Estimated by a model fitted to DFT

formula; system; method; result
theta-Al₂O₃; complex formed by a Na-for-Al substitution and a Cd-for-Al substitution; ML-predicted DFT-HSE06; binding energy (positive if they attract) (Cd_Al(-1) + Na_Al(-2) → Cd_Al–Na_Al(-3)) -0.96 eV
diamond-cubic Ge; complex formed by C in an interstitial position and Bi at a substitutional site; ML-DFT-HSE06; binding energy (positive if they attract) (Bi_Ge(+1) + C_i(0) → Bi_Ge–C_i(+1)) 0.36 eV